Sr8Ca2Cu3H23 (P31c) was studied in ML-r2SCAN shifted to the HSE06 gap, where its refractive index at 589 nm (across c) equals 2.1.
ScZr6Rh2 (#12) was studied in ML-r2SCAN, where its lowest plasmon equals 15 eV.